Surrogate-model predictions for materials that may not exist:

[ML-r2SCAN with hybrid band edges] interface between B₀.₈Mg₀.₂O₁.₄ and 4H-SiC (remark: a learned potential made the glass; this method failed a lab check): conduction band offset (barrier for electrons) = 2.80 eV
[ML-r²SCAN] Zr₃ZnN (Pm-3m), (100) facet: surface formation energy = 1.66 J m-2
[ML-r2SCAN+rVV10] La4H4I3ClF4 (P-1): effective mass of electrons = 8.8 m_e
[ML-r2SCAN with HSE06's shift] non-crystalline silicon lanthanum magnesium oxide (Si₀.₅₆La₀.₃₄Mg₀.₁O₁.₇₃) (remark: a learned potential made the glass; this method failed a lab check): estimated Eg (Tauc) = 6.47 eV
[ML-r2SCAN+rVV10] Ra₂OBrF (Cmme): hole effective mass = 4.6 m_e
[ML-HSE06] LiGeInO₄ (I-4), Va_O center (remark: further charges may be stable): ε(1+/0) − Ev = 2.17 eV
[ML-r²SCAN] crystalline NiW/HfO₂ interface, with 2 interfacial O atoms per nm² (remark: a learned potential made the glass): unrelaxed work of separation = 2.98 J m-2
[ML-r2SCAN+rVV10] Cu(001) on Mo2C(110) (ζ-Fe2N structure) (remark: this method failed a lab check): work of separation = 3.47 J m-2
[ML-r2SCAN with HSE06 band edges] bismuth antimonate (P2₁/c), Auᵢ center, under the most favorable growth conditions for the defect (remark: further charges may be stable): ΔHf (EF = E_VBM + Eg/2) = 2.92 eV
[ML-r2SCAN+rVV10 with HSE06 band edges] 1L-arsenene supported on Ir(111) (remark: this method failed a lab check): n-type barrier height = 0.90 eV
[ML-r²SCAN] Cs₈Zn₃BeTi₄O₁₆ (C2): electronic dielectric permittivity εel (r2SCAN meta-GGA) = 3.24
[ML-r²SCAN] Ca₃TiAs₄ (Cmmm): formation energy = -1.15 eV atom⁻¹
[ML-optB86b-vdW] gallium(III) sulfide (P-62c): formation energy = -0.68 eV atom⁻¹
[ML-r2SCAN+rVV10] 1L-BiOBr supported on TaN(100): unrelaxed work of separation W_sep = 0.87 J m-2
[ML-RPBE] Sc2CrSn6 (Cmmm), (010) surface: DFT (RPBE) adsorption energy for H* = 0.16 eV
[ML-r²SCAN] Ti2Ga on Cd2SeTe(001): interfacial energy per unit area (γ_int) = 0.17 J m-2